Neural-network predictions

| compound | space group | system | functional | remark | result |
|---|---|---|---|---|---|
| Ca2Ge7O16 | P-4b2 | Al on Ge's site, in the growth that favours it most | ML-r2SCAN with HSE06 band edges | further charges may be stable | formation energy with Fermi level at valence band top (charge 0) 1.69 eV |
| Hf-Ga-Cu-Au compound Hf6Ga8Cu8Au7 | #225 | - | ML-r²SCAN | - | density 12.6 g/cm³ |
| MnPdTaO6 (manganese palladium tantalum oxide) | #7 | - | ML-r2SCAN+U | - | lead of parallel spins over the best other order -8 meV per magnetic atom |
| Pr-Tl-In-Fe compound Pr6Tl3In2Fe2 | #111 | - | ML-r²SCAN | - | permittivity at 633 nm (ε2) 20.3 |
| Ta2ZrFeB (tantalum zirconium iron boride) | #123 | - | ML-r²SCAN | - | wavelength (dip in reflectance) 517 nm |
| C9H12N2O2S | #4 | - | ML-r2SCAN+rVV10 shifted to the HSE06 gap | - | onset of direct absorption at 10 per μm 4.93 eV |
| NaSrScCl6 | P-31c | - | ML-r2SCAN+rVV10 | - | distance to the next conduction band 0.00 eV |
| Ni-Pt compound Ni3Pt2 | #6 | - | ML-r²SCAN | - | mean sound speed 2.72 km/s |
| Ca-Au-Al compound CaAu3Al4 | #164 | - | ML-r²SCAN | - | elastic constant (C12) 78 GPa |
| amorphous Ta42Te34W24 oxide | - | - | ML-r2SCAN+rVV10 | a learned potential made the glass | mean bond length 1.933 Å |
| Sr6Si3Ni3SnAs2 | #166 | - | ML-r2SCAN+rVV10 | - | permittivity at 633 nm (ε1) 3.5 |
| Mg4Pt2CO4 | #166 | - | ML-r²SCAN | - | cohesive energy 5.26 eV/atom |